Estimated by a model fitted to DFT

Compound, Space group, System, Functional, Result
cubic GaAs, -, one Te atom in place of a host As atom with Ti substituting for Ga as its nearest neighbour, ML-estimated HSE06, stabilization energy of the pair in Te_As(+1) + Ti_Ga(0) → Te_As–Ti_Ga(+1) 0.15 eV
baddeleyite-type HfO2, -, single Ca atom replacing Hf next to Li substituting for Hf, surrogate HSE06, E_B (neutral) 1.25 eV
4H-SiC, -, complex of chlorine replacing a silicon atom and a hydrogen atom at an interstitial site, estimated HSE06, pair binding energy at total charge 0 1.84 eV
monoclinic ZrO2, P21/c, Si_Zr substitution next to a Na atom at an interstitial site, ML-estimated HSE06, "energy lowering upon pairing, Si_Zr(0) + Na_i(+1) → Si_Zr–Na_i(+1) 0.76 eV"
α-Al2O3, -, C on O's site next to In on Al's site, surrogate HSE06, binding energy (Fermi level at the valence band's top) -0.1 eV
β-Si3N4, -, Y substituting for Si directly beside substitutional C on the N site, surrogate HSE06, complex binding energy with E_F at the conduction band's bottom -1.26 eV
silicon, -, P at a site normally held by Si as a nearest neighbour of the O_Si substitutional defect, ML-HSE06, binding energy (positive if they attract) (O_Si(-1) + P_Si(+1) + e⁻ → O_Si–P_Si(-1)) 1.75 eV
wurtzite GaN, -, C on N's site next to Lu on Ga's site, surrogate HSE06, binding energy of the neutral pair 0.16 eV